These calculated values have been blurred a little, so none is exact

According to approximate r²SCAN, zinc diffusing interstitially in tetragonal stannous oxide (charge state +2) has an energy barrier for migration within the (0 0 1) plane of 0.98 eV.

At the approximate HSE06 level, aluminum diffusing interstitially in orthorhombic yttrium trifluoride (charge state +3) shows a migration barrier along [0 1 0] of 1.95 eV.

According to approximate r²SCAN, magnesium diffusing interstitially in bixbyite yttrium(III) oxide (charge state +2) has a migration barrier in all three dimensions of 0.93 eV.

At the approximate r²SCAN level, platinum diffusing interstitially in tetragonal strontium titanium oxide (charge state +2) shows a migration barrier in all three dimensions of 3.14 eV.

According to approximate r²SCAN, sulfur diffusing interstitially in 3C-carborundum (charge state 0) (remark: r2SCAN's barrier changed by +0.32 eV from the smaller supercell to the larger, so it may not be converged in the cell's size) has a migration barrier in all three dimensions of 1.14 eV.

At the approximate r²SCAN level, molybdenum diffusing interstitially in zinc(II) selenide (charge state +1, unpaired electrons: 1) (remark: The search reached its limit of time before it had tried every likely hop, so a lower path is likelier than usual; If the spin changes on the way, to 3 unpaired electrons, the barrier in r2SCAN could be as low as 0.98 eV; If the spin changes on the way, to 5 unpaired electrons, the barrier in r2SCAN could be as low as 0.67 eV) shows a migration barrier in all three dimensions of 1.65 eV.

According to approximate HSE06, iron diffusing interstitially in ordered ferroelectric hafnium zirconate (charge state 0, unpaired electrons: 2) has a migration barrier along [1 0 0] of 1.64 eV.

According to approximate r²SCAN, N migration by the vacancy mechanism in La2O3 (P-3m1) (hexagonal, on O's site, paired with a vacancy of O, charge +1) has an energy barrier for migration within the (0 0 1) plane of 1.25 eV.

According to approximate HSE06, molybdenum diffusing interstitially in rutile titania (charge state +6) (remark: r2SCAN's barrier changed by +0.97 eV from the smaller supercell to the larger, so it may not be converged in the cell's size) has a migration barrier along [1 -1 0] of 1.17 eV.